Rough figures, taken from calculations and perturbed at random.

Approximate r²SCAN puts the unrelaxed work of separation for AlRh on amorphous HfO2 (remark: a learned potential made the glass) at 1.83 J/m².
The short answer is that the approximate r²SCAN unrelaxed work of separation for Pb$_3$Nb/alumina (remark: a learned potential made the glass) is about 0.33 J/m².
At the approximate r²SCAN level, the unrelaxed work of separation for CaPb/hafnium oxide (remark: a learned potential made the glass) is about 2.09 J/m².
Turning to largely disordered CaNb on amorphous Al2O3 with 4.5 O/nm² between them (remark: a learned potential made the glass), the approximate r²SCAN unrelaxed work of separation amounts to about 2.99 J/m².
With exchange and correlation described by approximate r2SCAN+rVV10, the unrelaxed work of separation for monolayer BiOCl on Mo(100) is 1.0 J/m².
Within approximate r²SCAN, the unrelaxed work of separation for Ir$_3$Hf/silica (remark: a learned potential made the glass) comes to about 1.3 J/m².
When crystalline Hf$_3$Nb/alumina, with 4.5 interfacial O atoms per nm² (remark: a learned potential made the glass) is treated with approximate r²SCAN, the unrelaxed work of separation is 3.0 J/m².
The value we adopt for the approximate r2SCAN+rVV10 unrelaxed work of separation of monolayer WSe2 on Cr(100) is about 1.7 J/m².
Result for largely disordered MoSr on amorphous HfO2 with 7 O/nm² between them (remark: a learned potential made the glass), approximate r²SCAN level, unrelaxed work of separation: 3.09 J/m².
The approximate r²SCAN functional places the unrelaxed work of separation for magnesium/alumina (remark: a learned potential made the glass) at 1.23 J/m².
The table lists the approximate r²SCAN unrelaxed work of separation for Pt$_3$Co/silica (remark: a learned potential made the glass) as about 0.13 J/m².
Q: What is the approximate r2SCAN+rVV10 unrelaxed work of separation for 1L molybdenum ditelluride/niobium (110)? A: 1.58 J/m².
With exchange and correlation described by approximate r²SCAN, the unrelaxed work of separation for crystalline PtRh/alumina, with 7 interfacial O atoms per nm² (remark: a learned potential made the glass) is 1.4 J/m².
The unrelaxed work of separation obtained with approximate r2SCAN+rVV10 for 1L platinum ditelluride/ruthenium (11$\bar{2}$0) (remark: the sheet didn't stay whole) is about 3.69 J/m².
Density functional theory with approximate r2SCAN+rVV10 puts the unrelaxed work of separation for 1L platinum ditelluride/ruthenium dioxide (110) at about 0.45 J/m².
